Formula; Space group; System; Theory; Result
ordered Ti0.125Zr0.875O2; Immm, no. 71; (100) slab; ML-RPBE; OH adsorption energy (RPBE) 1.6 eV
Ce2CoIn8; P4/mmm; -; ML-r²SCAN+rVV10, from the Fermi surface; average plasma frequency 3.1 eV